ML-r2SCAN+rVV10 predicts that melt-quenched amorphous bismuth boron oxynitride (B/(Bi+B) = 0.22, N/(N+O) = 0.47) (remark: a learned potential made the glass) has a formation energy per atom of -0.96 eV/atom.